Estimates, from a fitted model

# ML-estimated elastic constant C12 [GPa]; ML-estimated thermal conductivity [W/(m K)]; ML-estimated bulk modulus [GPa]; ML-estimated polycrystalline Young's modulus [GPa]
Zn2GeS4 | 34, 3.53, 53, 70
Pd0.9W0.1 | 140, 27.6, 208, 188
YCr | 32, 5.9, 63, 69
Ta0.3Zr0.7 | 90, 12.8, 105, 61
InMn2 | 62, 13.5, 92, 129
Mo0.03Pt0.97 | 240, 44.2, 287, 169
Si0.23P0.77 | 48, 19.0, 61, 106
Zr0.95Ta0.05C0.94 | 100, 29.6, 225, 401
TbO6 | 22, 1.72, 26.0, 35.9
Ta0.93W0.07 | 160, 41.2, 206, 201
TiC0.819Sn0.091 | 100, 28.5, 201, 358
ScRh2B2C | 180, 25.4, 224, 185
Ag0.03Cu0.97 | 120, 333, 139, 126
Na0.7Rb0.3Br | 9, 1.45, 17.7, 23.5
Dy0.9Y0.1 | 27, 7.8, 40.6, 59
GdSmNi7 | 90, 16.9, 127, 146
Hf3AgCl13 | 12, 0.71, 14.9, 19.8